Estimates, from a fitted model

# ML-estimated zero-frequency dielectric constant; ML-estimated electronic dielectric constant; ML-estimated Debye θ [kelvin]; ML-estimated formation enthalpy [eV/atom]
monoclinic Zn4YB3O10 (Cm): 9, 3.1, 475, -2.50
Br0.2Cl0.8: 3.7, 3.8, 142, -0.13
Re2MnCoO6: 14, 5.8, 373, -1.67
cubic Li2NiTiO4 (Fm-3m): 16, 4.4, 653, -2.46
LaIn2IO4: 16, 4.7, 278, -2.29
Sr2Hf2Ti3Ge2O16: 24, 3.9, 423, -3.12
LuNi2O4: 13, 6.0, 406, -2.14
Na6Mo2W6O25: 12, 3.8, 307, -2.23
GaEu3Se6: 14, 8, 203, -1.69
Ce3AuO6: 21, 5.5, 338, -3.07
Nd4SiO8: 17, 3.9, 397, -3.70
Hf0.8Y0.2O1.909: 19, 4.3, 464, -3.86
Ba4MgRe2O12: 17, 4.5, 343, -2.65
Ba0.4Ni1.6NbInLa0.036O6.05: 20, 4.8, 473, -2.19
Rb2HgC2O6: 7.1, 2.8, 209, -1.58
Lu2CuO4: 16, 5.8, 356, -2.97
K2MgH8Se2O12: 5.9, 2.4, 342, -1.37
EuPO3: 8, 3.1, 355, -3.00
Pb0.2Sr0.8S: 24, 5.9, 273, -2.00
PtPbO2: 26, 9, 218, -0.86
Cd2SiSb4O10: 13, 4.1, 276, -1.72
Ba2FeSO6: 12, 3.3, 339, -2.48
Y2MnZnO6: 18, 4.9, 475, -2.94
EuWO3: 24, 8, 391, -2.67